ML-DFT (r2SCAN) gives melt-quenched amorphous SiAlOxNy (Si:Al = 52:48, O:N = 68:32) (remark: a learned potential made the glass) an energy of formation per atom of -2.33 eV atom⁻¹.